Neural-network predictions (not first-principles results)

Compound	Space group	System	Functional	Remark	Result
trigonal Cl5La3S2	P3m1, trigonal	-	ML-HSE06	-	predicted band gap 4.57 eV
tetragonal Cu2GeS4Zn	I-42m, tetragonal	substitutional titanium impurity at the sulfur site (Ti_S)	ML-HSE06	further charges may be stable	transition level above valence band (0/-1) 1.23 eV
TiSi2 (010) (Cmcm) with an Al (100) overlayer, lattice match 2	-	-	ML-r2SCAN+rVV10	this method failed a lab check	work of separation 2.79 J/m²
junction between AlAsSb (Sb fraction 0.25) and In0.0625Al0.5Ga0.4375As, (001) orientation, at the in-plane lattice constant of GaAs	-	-	ML-HSE06 + SOC	this method failed a lab check	hole barrier from the first layer into the second 0.19 eV
BiSbIr	R-3	-	ML-r2SCAN	-	mean linear thermal expansion at 300 K 7.6 ppm/K
Y3C4	P4/mnc	(001) surface	ML-r2SCAN	-	surface energy 1.37 J/m2
amorphous magnesium-silicon-sulfur (7 at.% Mg, 22 at.% Si and 71 at.% S)	-	-	ML-r2SCAN	a learned potential made the glass	static dielectric constant 5.23
Ba3Al4O9	P-1	Mn on Al's site	ML-r2SCAN with HSE06 band edges	further charges may be stable	transition level above valence band (0/-1) 3.55 eV
monoclinic BaO3Si(001) surface	P21/c, monoclinic	from the bulk band edges	ML-r2SCAN	-	ionization energy 5.59 eV
Cu2Au	P-3m1	(01-12) surface	ML-r2SCAN	-	work function 4.80 eV
Sn(100) on CaO(110) (rock salt structure)	-	-	ML-r2SCAN+rVV10 with HSE06 band edges	-	electron barrier 1.79 eV
orthorhombic Li3O4Tc	Pmmn, orthorhombic	substitutional tungsten impurity at the technetium site (W_Tc)	ML-HSE06	further charges may be stable	transition level above valence band (0/-1) 2.38 eV
cubic Ca2MgO6W	Fm-3m, cubic	vacant oxygen site (Va_O)	ML-HSE06	further charges may be stable	transition level above valence band (+1/0) 4.03 eV
amorphous Ge0.6Al0.4O1.8 on InGaAs2	-	-	ML-r2SCAN with hybrid band edges	a learned potential made the glass; this method failed a lab check	electron barrier 2.09 eV
monoclinic Ge2NiO5	Cm, monoclinic	-	ML-r2SCAN+U	-	shear modulus 60 GPa
amorphous Zr15.6Te12.1Zn4.8Ta2.1O65.4	-	-	ML-r2SCAN	a learned potential made the glass	static dielectric constant 19.0
tetragonal GaIrZr4(111) surface	P4/mcc, tetragonal	-	ML-r2SCAN	-	surface energy 1.86 J/m2
amorphous SiO2/HfO2 with an oxide layer of 75% Be and 25% Cs	-	-	ML-r2SCAN	a learned potential made the glass; this method failed a lab check; the HfO2 is largely crystalline	threshold shift -0.551 V
I4/m Ti5Te4(110) on Pa-3 RuS2(100)	-	-	ML-r2SCAN+rVV10 with HSE06 band edges	this method failed a lab check	electron barrier 0.16 eV
monoclinic As4Ca3Si2	P21/c, monoclinic	substitutional carbon impurity at the arsenic site (C_As)	ML-r2SCAN with HSE06 band edges	further charges may be stable	transition level above valence band (0/-1) 0.08 eV
monoclinic Cu2La2O5	C2/m, monoclinic	-	ML-r2SCAN	-	mean electron mass 3.4 m_e
amorphous La49Zr34Al17 oxide	-	-	ML-r2SCAN+rVV10	a learned potential made the glass	formation energy -3.65 eV/atom
tetragonal AuMg32Pt8Si3	I4/mmm, tetragonal	-	ML-r2SCAN	-	bulk modulus 70 GPa
monoclinic Cd9Ga31P31Se9	P21/c, monoclinic	substitutional silicon impurity at the gallium site (Si_Ga)	ML-DD-RSH-CAM	further charges may be stable	transition level above valence band (+1/0) 1.93 eV